Machine-learning estimates, not calculations

* diamond-cubic Ge in Fd-3m, Te on Ge's site next to interstitial Li: surrogate HSE06 binding energy (positive if they attract) (Te_Ge(+2) + Li_i(+1) → Te_Ge–Li_i(+3)) -0.56 eV